{"compound": "In0.39Zn0.3Ga0.19W0.12O1.53 glass", "method": "ML-r²SCAN", "remark": "a learned potential made the glass", "static relative permittivity": 15.2}
{"compound": "aluminum zirconium silicon oxynitride glass (Zr/(Al+Zr+Si) = 0.33, Si/(Al+Zr+Si) = 0.07, N/(N+O) = 0.6)", "method": "ML-r²SCAN", "remark": "a learned potential made the glass", "static relative permittivity": 16.0}
{"compound": "Zn0.94Ta0.06O1.09 glass", "method": "ML-r²SCAN", "remark": "a learned potential made the glass", "static relative permittivity": 13.4}
{"compound": "Ge0.28Sb0.21Te0.51 glass", "method": "ML-r²SCAN", "remark": "a learned potential made the glass", "static relative permittivity": 40.1}
{"compound": "Zr0.96La0.04O1.98 glass", "method": "ML-r²SCAN", "remark": "a learned potential made the glass", "static relative permittivity": 24.4}
{"compound": "Si0.41Hf0.31Zr0.21Ti0.07O2 glass", "method": "ML-r²SCAN", "remark": "a learned potential made the glass", "static relative permittivity": 11.3}
{"compound": "Ge0.59Si0.21Ga0.2O1.9 glass", "method": "ML-r²SCAN", "remark": "a learned potential made the glass", "static relative permittivity": 6.04}
{"compound": "amorphous Sn56In20Ga17Cu7 oxide", "method": "ML-r²SCAN", "remark": "a learned potential made the glass", "static relative permittivity": 14.6}
{"compound": "Zn0.5Hf0.38Ca0.12O1.38 glass", "method": "ML-r²SCAN", "remark": "a learned potential made the glass", "static relative permittivity": 16.0}
{"compound": "silicon lanthanum boron oxynitride glass (La/(Si+La+B) = 0.16, B/(Si+La+B) = 0.09, N/(N+O) = 0.33)", "method": "ML-r²SCAN", "remark": "a learned potential made the glass", "static relative permittivity": 8.5}
{"compound": "silicon zirconium oxynitride glass (Zr/(Si+Zr) = 0.3, N/(N+O) = 0.35)", "method": "ML-r²SCAN", "remark": "a learned potential made the glass", "static relative permittivity": 10.0}
{"compound": "Si0.54Ba0.22Zr0.12Mg0.12O1.66 glass", "method": "ML-r²SCAN", "remark": "a learned potential made the glass", "static relative permittivity": 9.0}